ML-r²SCAN predicts that Tl4Te4Mo3O21 (#1) has an electron effective mass of 3.8 m_e.
ML-r²SCAN gives amorphous SiO2/HfO2 with an oxide layer of 75% Ag and 25% Ca (remark: a learned potential made the glass; this method failed a lab check; the HfO2 is largely crystalline) a threshold shift of -0.977 V.
ML-r²SCAN gives a (0 0 1)-oriented Zr4MgTm surface (#65) a surface energy of 1.45 J/m2.
ML-r²SCAN gives a-Zr0.69Nb0.17Ni0.14 (remark: a learned potential made the glass; the modulus is about 15% above a fully relaxed glass's) a Young's modulus of 71 GPa.
ML-r²SCAN predicts that a (1 0 0)-oriented V2TiSi surface (#40) has a work function of 3.77 eV.
ML-r2SCAN+rVV10 with HSE06 band edges gives interstitial hydrogen (H_i) in MoCdSeO6 (#113) (at the allowed chemical potentials that minimize its formation energy) (remark: further charges may be stable) a formation energy with Fermi level in mid gap of 0.26 eV.
ML-r2SCAN with HSE06 band edges gives a LaRu2 contact to β-Ga2O3 (-201) (remark: this method failed a lab check) an electron barrier of -0.14 eV.
ML-r²SCAN predicts that IrInSn (F-43m) has a shear modulus of 36.1 GPa.
ML-r2SCAN+rVV10 gives non-crystalline Hf0.47As0.17Te0.36 (remark: a learned potential made the glass) a density of 9.50 g/cm³.
ML-r2SCAN with hybrid band edges gives a-Ta0.9Nb0.1O2.14N0.24 on a 4H-SiC substrate (remark: a learned potential made the glass; this method failed a lab check) an electron barrier of 0.03 eV.
ML-r2SCAN with HSE06 band edges predicts that palladium incorporated on the silver sublattice (Pd_Ag) in HgCuAgSiSe4 (#82) (at the allowed chemical potentials that minimize its formation energy) (remark: further charges may be stable) has a formation energy with Fermi level in mid gap of 0.97 eV.
ML-r²SCAN gives NdNO (#12) an electron effective mass of 1.16 m_e.
ML-r²SCAN predicts that Zr2Gd2O7 pyrochlore has a mean lattice thermal conductivity with one isotope of each element at 300 K by the Boltzmann equation in r2SCAN of 1.64 W/(m K).
ML-r2SCAN+rVV10 with HSE06 band edges gives P4/mmm TiAl(001) on P-4m2 HgCdTe2(001) [zincblende (100)] (remark: this method failed a lab check) an electron barrier of -0.42 eV.
ML-HSE06 + SOC gives InAs0.4375P0.5625/In0.625Ga0.375As0.125P0.875 on InP(001) (remark: this method failed a lab check) an electron barrier from the first layer into the second of 0.25 eV.
ML-r²SCAN gives a (0 0 1)-oriented ScK5Sb2CO9 surface (#70) an ionization potential of 3.45 eV.
ML-r²SCAN gives a (2 1 0)-oriented AuSnSb surface (#216) a surface energy of 0.42 J/m2.
ML-r²SCAN predicts that a single ruthenium impurity atom in fcc Cu has a heat of solution from its element of 1.06 eV.
ML-GGA-PBEsol gives a (10-14)-oriented Pt3NiH2 surface (#166) a work function of 5.43 eV.
ML-r²SCAN gives a (11-21)-oriented SnPdLa surface (#189) a surface energy of 0.96 J/m2.
ML-r2SCAN+rVV10 predicts that Sn6Mg2Li2Na2B9Sb9Se16 (#187) has a shear modulus of 23.6 GPa.
ML-r2SCAN+rVV10 gives bilayer ThTe2 (remark: this method failed a lab check) a work of separation of 0.255 J/m².
ML-r²SCAN predicts that C in W at 450 K has a free energy of segregation to grain boundaries of -2.85 eV.
ML-HSE06 + SOC predicts that an AlAs0.0625P0.9375/gallium phosphide heterostructure, (001) orientation, at the in-plane lattice constant of GaAs (remark: this method failed a lab check) has an electron barrier from the first layer into the second of 0.32 eV.
ML-r2SCAN+rVV10 with HSE06 band edges gives aluminum incorporated on the magnesium sublattice (Al_Mg) in SnMgCu2TeSe3 (#8) (remark: further charges may be stable) a transition level above valence band (+1/0) of 0.87 eV.
ML-HSE06 gives ordered Cd0.5Zn0.5S (#155) an electronic permittivity of 5.03.
ML-r2SCAN+rVV10 predicts that non-crystalline Ta0.13In0.11Se0.76 (remark: a learned potential made the glass) has a Young's modulus of 23.4 GPa.
ML-r²SCAN predicts that NbTi15N7O9 (#12) has a resistivity at 300 K of 82 μΩ cm.
ML-r2SCAN, quasi-harmonic to first order gives Nb3MoB8 (P6/mmm) a mean linear thermal expansion at 300 K by r2SCAN of 6.4 10⁻⁶/K.
ML-HSE06 predicts that TbTiO3F (P21/c) (remark: 4f levels left out) has an estimated band gap of 5.03 eV.
ML-r2SCAN+rVV10 gives a (1 1 0)-oriented AlInI3 surface (#14) a surface energy of 0.14 J/m2.
ML-r²SCAN gives the (011) surface of PdTi (Pnma) a work function of 3.99 eV.